Estimates for ideal, clean interfaces

formula & theory & remark & result \\
\hline
F-43m CdS(100) on Fdd2 Sr3As4(110) & estimated r2SCAN+rVV10 & - & ideal work of separation (W$_{sep}$) 0.89 J/m² \\
Sr(001) bonded to HfN(001) (rock salt type) & estimated r2SCAN+rVV10 & this method has passed no lab check, and failed one on pairs that react & separation work 1.05 J/m² \\
tetragonal TaP(101)/TiO$_{2}$(101) (I4$_{1}$/amd) stack & estimated r2SCAN+rVV10 & this method failed a lab check: work of separation & ideal work of separation (W$_{sep}$) 0.96 J/m² \\
β-Ta$_{2}$N(10-10)/orthorhombic CrB(021) stack & estimated r2SCAN+rVV10 & - & ideal work of separation (W$_{sep}$) 5.11 J/m² \\
rhombohedral RbLuSe$_{2}$(0001)/tetragonal Ba$_{2}$ZrO$_{4}$(110) stack & estimated r2SCAN+rVV10 & - & ideal work of separation (W$_{sep}$) 0.21 J/m² \\
orthorhombic MoO$_{3}$(100)/orthorhombic HfGeTe$_{4}$(010) stack & estimated r2SCAN+rVV10 & - & ideal work of separation (W$_{sep}$) 0.23 J/m² \\
P-31m Ta2N(11-2-1) on Fm-3m Pd(111) & estimated r2SCAN+rVV10 & - & ideal work of separation (W$_{sep}$) 4.65 J/m² \\
cubic VH$_{2}$(111)/orthorhombic Ti$_{3}$B$_{4}$(001) stack & estimated r2SCAN+rVV10 & - & ideal work of separation (W$_{sep}$) 2.94 J/m² \\